Output of a DFT surrogate for known or invented materials (not calculations):

According to ML-r2SCAN+rVV10, I-42d SiO2(110) on P63/mmc GaSe(0001) (remark: this method failed a lab check) has a work per unit area to separate the interface into two free surfaces of 0.42 J/m².
At the ML-r2SCAN+rVV10 with HSE06 band edges level, F_S in trigonal LaCuS2 in P3m1 (defect formation energy minimized over growth conditions) (remark: further charges may be stable) shows a defect formation energy with E_F halfway between the VBM and CBM of 1.41 eV.